formula; space group; case; functional; remark; result
V₃Pt; Pm3̄n, cubic; platinum–vanadium anti-site defect pair, charge: 0; ML-r2SCAN meta-GGA; -; ΔE for site exchange of a nearby atom pair 0.88 eV
a-Hf₀.₆Nb₀.₄O₂.₂ in contact with GaP; -; -; ML-r²SCAN with hybrid band edges; "a learned potential made the glass; this method failed a lab check"; CBO (barrier for electrons) 0.60 eV
amorphous Al54As46 oxynitride with 29% N; -; -; an ML model of a learned potential; -; mass per unit volume 3.64 g/cm^3
SbAs₃Se₅S₃; P6₃mc, hexagonal; (101̄0) surface plane; ML-r²SCAN+rVV10; -; ionization energy 5.50 eV
Ca₃SiO; Imma, orthorhombic; (110) surface plane, from the bulk band edges; ML-r2SCAN meta-GGA; -; ionization energy 2.45 eV
In0.3125Ga0.6875As0.4375P0.5625/In0.5Al0.25Ga0.25P on GaAs(110); -; -; ML-HSE06 + spin-orbit coupling; this method failed a lab check; valence band offset of In₀.₃₁₂₅Ga₀.₆₈₇₅As₀.₄₃₇₅P₀.₅₆₂₅ with respect to In₀.₅Al₀.₂₅Ga₀.₂₅P 0.40 eV
interface of Al₀.₈₁₂₅In₀.₁₈₇₅As with Ga₀.₈₇₅In₀.₁₂₅As grown on GaSb(001); -; -; ML-HSE06 + spin-orbit coupling; this method failed a lab check; valence band offset of In₀.₁₈₇₅Al₀.₈₁₂₅As with respect to In₀.₁₂₅Ga₀.₈₇₅As -0.46 eV
TeMoSe₂O₁₂; P2₁/m, monoclinic; -; ML-r²SCAN+rVV10; -; shear modulus 32.1 GPa